| compound | space group | system | method | remark | charge-state transition level (-/0) under the CBM [eV] |
|---|---|---|---|---|---|
| hexagonal indium antimonide (InSb) | P6₃mc, no. 186 | Fe replacing In | ML-DD-RSH-CAM | further charges may be stable | 0.24 |
| orthorhombic Sr₂BN₂F | Pnma, no. 62 | P replacing N | ML-HSE06 hybrid DFT | further charges may be stable | 0.35 |
| Mo2O4(P2O7) | Pnma | Ti on Mo's site | ML-r2SCAN with HSE06 band edges | further charges may be stable | 1.87 |
| K5BiCr4O16 | C2/c | N on O's site | ML-DD-RSH-CAM | further charges may be stable | 2.41 |
| monoclinic zinc molybdenum oxide (ZnMo₂O₇) | P2₁, no. 4 | interstitial H | ML-DD-RSH-CAM | further charges may be stable | 0.76 |
| tetragonal SrCdSbF | P4/nmm, no. 129 | Sr vacancy defect | ML-r2SCAN with HSE06 band edges | further charges may be stable | 1.15 |
| tetragonal rubidium copper manganese selenide (RbCuMnSe₂) | I4̄m2, no. 119 | Mg replacing Cu | ML-r2SCAN with HSE06 band edges | further charges may be stable | 0.03 |
| monoclinic strontium selenide (SrSe₂) | P2₁/c, no. 14 | N replacing Se | ML-DD-RSH-CAM | further charges may be stable | 0.69 |
| AuHg2GaS4 | Pmn21 | Mg on Ga's site | ML-r2SCAN with HSE06 band edges | further charges may be stable | 0.93 |
| In3AlP4 | P-43m | Mg on Al's site | ML-DD-RSH-CAM | further charges may be stable | 1.97 |
| triclinic N | P1̄, no. 2 | C substitutional | ML-HSE06 hybrid DFT | further charges may be stable | 3.55 |